Machine-learning estimates for possibly hypothetical materials (not simulated directly):

ML-r2SCAN meta-GGA run on Y2MnFeSi2C in Cm, No. 8 finished: K/G = 1.4